Calculated results with some random noise added

| compound | symmetry | system | method | remark | result |
|---|---|---|---|---|---|
| monoclinic hafnium oxide | P2₁/c | Sr–vacancy pair moving on the Hf sublattice, charge state -6 | approximate HSE06 hybrid DFT | The guest and the vacancy have formal charges of one sign, so they may repel, and be kept together only by the definition | barrier to migration along the (1 0 0) plane 3.02 eV |
| zinc blende boron nitride | F4̄3m | interstitial P (Pᵢ) diffusion, charge state -1 | approximate r2SCAN meta-GGA | The r2SCAN search in the smaller supercell gave a path whose top lies 0.3 eV above this path's highest saddle in that same cell | Em (3D) 5.75 eV |